1. orthorhombic Ag2GeS3(100) grown on high-temperature hexagonal BaAl2O4(0001): ML-r2SCAN+rVV10 with HSE06 band edges VBM of Ag2GeS3 relative to BaAl2O4 1.8 eV
2. tetragonal AgInSe2(110) grown on monoclinic As2Se3(010): ML-r2SCAN+rVV10 with HSE06 band edges VBM of AgInSe2 relative to As2Se3 0.2 eV
3. chalcopyrite MgGeAs2(001) grown on scheelite-type CaZnF4(001): ML-r2SCAN+rVV10 with HSE06 band edges VBM of MgGeAs2 relative to CaZnF4 5.6 eV
4. trigonal CaI2(0001) grown on cubic CsF(100): ML-r2SCAN+rVV10 with HSE06 band edges VBM of CaI2 relative to CsF 0.1 eV
5. monoclinic SrAl4O7(100) grown on trigonal HfS2(0001): ML-r2SCAN+rVV10 with HSE06 band edges VBM of SrAl4O7 relative to HfS2 0.1 eV
6. hexagonal KSnAs(10-10) grown on cubic Th3P4(100): ML-r2SCAN+rVV10 with HSE06 band edges VBM of KSnAs relative to Th3P4 0.7 eV
7. α-Bi2Ti4O11(100) grown on matlockite-type BaHBr(001): ML-r2SCAN+rVV10 with HSE06 band edges VBM of Bi2Ti4O11 relative to BaHBr -1.2 eV
8. t-ZrO2(001) grown on hexagonal InGaO3(0001): ML-r2SCAN+rVV10 with HSE06 band edges VBM of ZrO2 relative to InGaO3 -0.2 eV